Values estimated by a neural network for materials that may not exist

Crystal, Space group, Theory, Shear modulus of elasticity [GPa]
Cs3KPrGaSiS7, "P21, No. 4", ML-r2SCAN+rVV10, 12.1
Mn3Be11Nb4Co, "C2/m, No. 12", ML-r²SCAN, 128
zinc cyanamide (ZnCN2), "P63/mmc, No. 194", ML-r2SCAN+U, 27.1
Y4MgCuRu6, "R-3m, No. 166", ML-r²SCAN, 36.7